Surrogate-model predictions

ML-predicted HSE06 run on Si, complex of beryllium on a lattice site and aluminum on a lattice site (Be_{Si}–Al_{Si}) finished: binding energy (positive if they attract) (between neutral defects) = 0.32 eV
ML-HSE06 run on monoclinic HfO2 [P21/c], interstitial Cr next to interstitial H (remark: shallow levels aren't counted) finished: transition level below conduction band (+5/+4) = 4.79 eV
ML-estimated HSE06 run on alpha-quartz GeO2 [P3121], Ca on Ge's site next to a vacancy of Ge finished: binding energy (positive if they attract) (Ca_Ge(-2) + v_Ge(-2) → Ca_Ge–v_Ge(-4)) = -0.58 eV
surrogate HSE06 run on monoclinic ZrO2 [P21/c], Nb on Zr's site next to Ta on Zr's site finished: binding energy (positive if they attract) (Fermi level at mid-gap) = -0.1 eV
ML-estimated HSE06 run on corundum (Al2O3), complex of a sulfur-on-oxygen substitution and a potassium-on-aluminum substitution (S_{O}–K_{Al}) finished: binding energy (positive if they attract) (K_Al(+1) + S_O(+2) → K_Al–S_O(+3)) = 4.4 eV
ML-predicted r²SCAN run on SnO2 [P42/mnm], Y migration by the vacancy mechanism, rutile, on Sn's site, paired with a vacancy of Sn, charge -5 finished: migration barrier = 2.61 eV
ML-predicted HSE06 run on 4H-SiC, complex of fluorine in an interstitial position and a germanium-on-carbon substitution (F_{i}–Ge_{C}) finished: binding energy (positive if they attract) (between neutral defects) = 1.3 eV
estimated HSE06 run on bixbyite In2O3 [Ia-3], Be on In's site next to interstitial N (remark: shallow levels aren't counted) finished: transition level above valence band (+2/+1) = 1.16 eV